Surrogate-model predictions

Q: What does ML-predicted r2SCAN+rVV10 give for a film of NiSi₂(110) on Pd(111)?
A: The ideal work of separation is 4.16 J/m².